a-(Al2O3)0.242(MgO)0.435(SiO2)0.323 / ML-r2SCAN with HSE06's shift (remark: a learned potential made the glass; this method failed a lab check) / estimated Tauc gap 5.56 eV